Machine-learning estimates, not calculations

Q: What does ML-estimated hybrid DFT (HSE06) give for P on O's site next to Sc on Hf's site in HfZrO4 (space group Pc) (an ordered alloy)?
A: The pairing energy (energy released on pairing) for P(O)⁺ + Sc(Hf)⁻ → (P(O)-Sc(Hf))⁰ is 0.5 eV.